Machine-learning estimates for known or invented materials (not calculations).

ML-r2SCAN+rVV10 run on bilayer ScCl3 (remark: this method failed a lab check) finished: work of separation = 0.162 J/m²
ML-HSE06 with spin–orbit coupling run on In0.75Ga0.25As–In0.5625Al0.4375As0.6875P0.3125 heterointerface, pseudomorphic on InP(110) (remark: this method failed a lab check) finished: hole barrier from the first layer into the second = 0.42 eV